Approximate values from a learned model for materials that may not exist (not first-principles results)

With an ML model of a dielectric-dependent hybrid with spin–orbit coupling, we obtain for the BaxSr1−xHfO3 (x = 0.5)/LaGaO3 heterojunction, (001) orientation, at the in-plane lattice constant of LaInO3 (remark: this method failed a lab check) a hole barrier from the first layer into the second of -0.51 eV.
With ML-DFT-HSE06, we obtain for AlW3Te6 [Imm2] a predicted band gap of 1.06 eV.
With ML-DFT-r2SCAN, we obtain for glassy 39.3Ta2O5–31.6Sc2O3–29.1SiO2 (mol%) (remark: a learned potential made the glass) a formation energy of -3.16 eV/atom.
Calculations on Mg2Pb2Cu3CoO12 [Pm] with ML-DFT-r2SCAN yield a predicted band gap of 0.13 eV.
Calculations on Pd7AuGa2 [I4/mmm] with ML-r2SCAN, quasi-harmonic to first order yield a mean linear thermal expansion at 300 K by r2SCAN of 12.7 10⁻⁶/K.
With ML-DFT-r2SCAN, we obtain for the (10-10) surface of AgInO2 [P63/mmc] an ionization potential of 5.65 eV.
With ML-r2SCAN on a learned potential's paths, we obtain for Be interstitial migration in Be6PdO8 [Fm-3m] (ion charge: 2, path: the easiest) a migration barrier of 1.35 eV.
Calculations on glassy Zr0.52Lu0.35Al0.13O1.112N0.432 with ML-DFT-r2SCAN (remark: a learned potential made the glass) yield a static dielectric constant of 21.3.
With ML-DFT-r2SCAN, we obtain for amorphous Ba56Se44 oxynitride with 23% N (remark: a learned potential made the glass) a formation energy of -2.04 eV/atom.
Calculations on LaMnAgC2 [I-4m2] with ML-DFT-HSE06 yield a predicted band gap of 0.00 eV.
Calculations on a film of Sn(100) on CdF2(111) (fluorite structure) with ML-r2SCAN+rVV10 with HSE06 band edges yield an electron barrier of 0.28 eV.
With ML-DFT-r2SCAN, we obtain for MgRuZn2 [P4/mmm] a bulk modulus of 121 GPa.
Calculations on the In0.1875Ga0.8125As0.1875P0.8125/GaP1−xSbx (x = 0.1875) heterojunction, (001) orientation, at the in-plane lattice constant of AlP with ML-HSE06 with spin–orbit coupling (remark: this method failed a lab check) yield a hole barrier from the first layer into the second of -0.36 eV.
With ML-r2SCAN+rVV10, we obtain for glassy Si10Bi5S77Te8 (remark: a learned potential made the glass) a Young's modulus of 12.4 GPa.
Calculations on a (001) slab of Li2WO3(TeO3) [P21/c] (from the bulk band edges) with ML-DFT-HSE06 yield an ionization potential of 7.66 eV.
With an ML model of the study of adsorption in HSE06+D4 (starting from r2SCAN's structures), we obtain for a (110) slab of double perovskite Ba2InNbO6 an adsorption energy of H by HSE06+D4 of -1.12 eV.
Calculations on NbWNO4 [P21/c] with ML-DFT-r2SCAN yield a hole mass of 1.90 m_e.
With ML-DFT-HSE06, we obtain for MgNi2Ge3Cl12 [Fm-3m] an electronic permittivity of 3.93.
With ML-r2SCAN+rVV10, we obtain for Nb3SbS6 [P-6m2] a formation energy of -1.12 eV per atom.
With ML-DFT-r2SCAN, we obtain for the Mo–CdTe(110) interface an interface energy of 1.55 J/m².
With ML-r2SCAN and r2SCAN+rVV10, we obtain for SrCaZnSbP [Cmc21] a static dielectric constant of 16.3.
With ML-DFT-r2SCAN, we obtain for a (001) slab of CaSr3SiN4 [I41/a] (from the bulk band edges) an ionization potential of 2.05 eV.
With ML-HSEsol, we obtain for LiAlTiO4 [I-4] a predicted band gap of 6.30 eV.
With ML-HSE06 with spin–orbit coupling, we obtain for the InxAl1−xAs (x = 0.375)/Hg0.6875Cd0.3125S0.8125Te0.1875 heterojunction, (001) orientation, at the in-plane lattice constant of GaAs (remark: this method failed a lab check) an electron barrier from the first layer into the second of -1.36 eV.